Every entry in this file is a machine-learned estimate of what the listed functional would return, not a calculated or measured result. Some random noise has been added.

Question: For a film of Au(111) on TaSi2(11-21) (C40 structure) with a sheet density of 1.1e15 Si atoms per cm² at the interface (remark: not checked against measurements), what is the relaxed interfacial work of separation in ML-predicted r2SCAN? Answer: 1.62 J/m².
The ML-predicted r2SCAN functional places the relaxed work of separation (impurity left on the energetically preferred surface) for a film of Ru(0001) on Zr-ended CaZrO3(010) (orthorhombic perovskite structure) with 6.2 Zr atoms per square nanometre at the interface (remark: not checked against measurements) at about 2.0 J/m².
The predicted relaxed work of separation (impurity left on the energetically preferred surface) for Ag(111) deposited over C at an areal density of 4.4 nm^-2 on pseudobrookite-type Ta3N5(110) (remark: this method failed its lab check), using ML-predicted r2SCAN+rVV10, is 1.3 J/m².
Evaluating the relaxed work of separation for C49-type HfSi2(111) coated with Nb(110), with 2.6e14 C atoms per square centimetre at the boundary (remark: this method has passed no lab check, and failed one on pairs that react) with ML-predicted r2SCAN+rVV10 gives about 3.8 J/m².
Estimated relaxed work of separation (cost per unit area of detaching the film, with the impurity on the more favourable face) for rutile-type OsO2(110) covered first with N at a dose of 5.0e14 cm^-2 and then with Ru(0001) (remark: this method has passed no lab check, and failed one on pairs that react) (ML-predicted r2SCAN+rVV10): 2.68 J/m².
The relaxed separation work (lower of the values for leaving the impurity on the film or on the substrate) that ML-predicted r2SCAN assigns to the W(110)/Mn5Si3-type Ti5Si3(10-10) interface after the addition of 9.2e14 atoms/cm² of S (remark: not checked against measurements) is 0.9 J/m².
Note on a layer of In(101) on a substrate of wurtzite-type ZnO(11-20) with H at a coverage of 1.17 ML sandwiched between them (remark: not checked against measurements): separation energy per unit area (after relaxation, impurity kept on the side that minimizes the energy) with ML-predicted r2SCAN is 0.1 J/m².
Here the relaxed adhesion energy (work per area to split the interface, minimized over which surface keeps the impurity) for an overlayer of Cu(111) on rutile-type IrO2(101) with 0.44 ML of N at the buried interface (remark: not checked against measurements) is given by ML-predicted r2SCAN as 1.0 J/m2.
With ML-predicted r2SCAN+rVV10, the relaxed separation energy per unit area for a film of TiN(001) on TaN-ended ε-Fe2N-type Ta2N(-12-11) with Mg at 0.46 monolayer coverage at the interface (remark: this method has passed no lab check, and failed one on pairs that react) is about 1.7 J/m2.
The film-substrate work of separation (including relaxation, with the impurity remaining on the surface where it is more stable) obtained with ML-predicted r2SCAN+rVV10 for Bi(0001) in contact with tungsten carbide-type TaN(10-10) across an interface containing a sheet density of 7.9e14 S atoms per cm² (remark: this method has passed no lab check, and failed one on pairs that react) is 0.3 J/m².
For an overlayer of Pd(111) on OsO2(110) (rutile structure) with O at 11.6 atoms per nm² at the buried interface (remark: not checked against measurements), the work of separation (relaxed, with the impurity staying on whichever surface gives the lower energy) at the ML-predicted r2SCAN level of theory is about 1.7 J/m2.
Based on ML-predicted r2SCAN+rVV10, the work of separation after relaxation for an overlayer of Ag(111) on ZrO2-ended BaZrO3(001) (cubic perovskite structure) with Cl impurities at 4.0e14 cm⁻² at the buried interface (remark: this method failed a lab check: a work of adhesion's change between two substrates) is estimated at 0.7 J/m2.
Based on ML-predicted r2SCAN, the work of separation after relaxation for Ta(110) in contact with rock salt-type ZrN(001) across an interface containing Zr at 2/3 monolayer coverage (remark: not checked against measurements) is estimated at 2.4 J/m2.
The ML-predicted r2SCAN+rVV10 prediction for the work of separation after relaxation of rock salt-type TaN(001) covered first with 0.14 ML of N and then with W(110) (remark: this method has passed no lab check, and failed one on pairs that react) is 3.76 J/m².
Here the work of separation for the Nb(110)/FeB-type HfSi(210) interface with an amount of H equivalent to 0.64 ML (remark: this method has passed no lab check, and failed one on pairs that react) is given by ML-predicted r2SCAN+rVV10 as 3.0 J/m2.
Within the ML-predicted r2SCAN approximation, the relaxed separation energy per unit area for an overlayer of TiAl(101) on TaN-ended Ta2N(11-21) (ε-Fe2N structure) with F at 12.7 atoms per nm² at the buried interface (remark: not checked against measurements) takes the value 1.0 J/m².
Next is the interface between Mo(110) and TaN-ended Ta2N(11-21) (ε-Fe2N structure) containing H at a coverage of 0.56 ML (remark: this method has passed no lab check, and failed one on pairs that react), where ML-predicted r2SCAN+rVV10 puts the impurity-modified work of separation at 3.18 J/m2.
Turning to In(101) on rock salt-type SrO(001) with N at a dose of 2.5e14 cm^-2 trapped beneath the film (remark: not checked against measurements), the ML-predicted r2SCAN relaxed separation energy per unit area amounts to 0.4 J/m².
